Estimates, from a fitted model

# ML-estimated forbidden gap [eV]; ML-estimated Hill shear modulus [gigapascals]
GdNaTe2 | 2.13 18.0
MnPbS3 | 1.06 24.6
BiSSr3 | 0.94 24.7
LiAlS2 | 4.84 23.4
HgC2N3H2Cl | 4.22 6.5
Na9Dy5B6S21 | 3.06 19.1
CuK6O10Te2 | 2.46 24.9
BiOBr0.59I0.41 | 1.88 21.7